Neural-network predictions for materials that may not exist (not simulated directly).

Calculations on Rb3LiS2 (P-421c) with ML-HSE06 yield an estimated band-gap energy of 3.13 eV.
Calculations on a (1 0 0) slab of Lu2OS2 (No. 12) (from the bulk band edges) with ML-r2SCAN+rVV10 yield an E_vac − E_VBM of 5.93 eV.
Calculations on a (0 0 1) slab of SiC8S4F12 (No. 14) with ML-r2SCAN+D4 yield a surface formation energy of 0.08 J m-2.
With ML-r2SCAN, we obtain for a dilute Al impurity in Mn (No. 213) an impurity solution energy relative to its pure element of -0.66 eV.
With ML-r2SCAN+rVV10 with HSE06 band edges, we obtain for Zr5Al3C(10-10) on top of cubic ZnS(110) (remark: this method failed a lab check) a ΦBn of 0.94 eV.
With ML-r2SCAN, we obtain for Ca3SbN (No. 60) (remark: without LO-TO splitting) a highest-frequency Γ mode without LO–TO splitting of 461 1/cm.
With ML-r2SCAN with HSE06's shift, we obtain for amorphous TiPSe (atomic ratio Ti:P:Se = 17:42:41) (remark: a learned potential made the glass; this method failed a lab check) an estimated Tauc bandgap Eg of 1.36 eV.
With ML-r2SCAN+rVV10, we obtain for a (1 3 0) slab of Ra2ZnP2 (No. 72) (from the bulk band edges) an E_vac − E_VBM of 2.56 eV.
With ML-r2SCAN+U, we obtain for ZnTi2O4 (No. 88) a mean linear CTE at 300 K of 5.8 10⁻⁶/K.
With ML-r2SCAN on a learned potential's paths, we obtain for Ca migration by the interstitial mechanism in CaSe (P63mc) (charge: 2, path: the easiest) a migration energy barrier of 0.66 eV.
With ML-HSE06 + spin-orbit coupling, we obtain for the interface of Si0.78125Ge0.21875 with In0.125Ga0.875P0.8125Sb0.1875, coherently strained to (001)-oriented GaP (remark: this method failed a lab check) a valence band offset ΔEv (positive if lower in In0.125Ga0.875P0.8125Sb0.1875) of -0.22 eV.
With ML-r2SCAN+U, we obtain for LaCo3O6 (C2/m) an E_f of -1.91 eV per atom.